Calculated results with some random noise added

{"compound": "2H-WS2", "space_group": "P63/mmc", "system": "Mo on W's site next to N on S's site", "method": "approximate HSE06 hybrid DFT", "binding energy (positive if they attract) (Mo_W(0) + N_S(-1) → Mo_W–N_S(-1)) [eV]": 0.12}
{"compound": "lanthanum aluminum oxide", "space_group": "No. 167", "system": "vacancy-assisted diffusion of substitutional F on O sites, rhombohedral, triply positive", "method": "approximate HSE06 hybrid DFT", "remark": "The guest and the vacancy have formal charges of one sign, so they may repel, and be kept together only by the definition", "migration barrier (in all three dimensions) [eV]": 0.66}